Estimated by a model fitted to DFT

formula	system	functional	binding energy of the pair in charge state -3 [eV]
Hf0.5Zr0.5O2 in hafnia's polar orthorhombic form, with Hf and Zr in alternate (001) planes	single Cr interstitial adjacent to substitutional Mn on the Zr site	surrogate HSE06	1